Compound  Space group  Functional  Spin splitting of the conduction band [meV]
Lu3 Sb1 Se6  P2_1/m, no. 11  ML-r2SCAN+SOC  0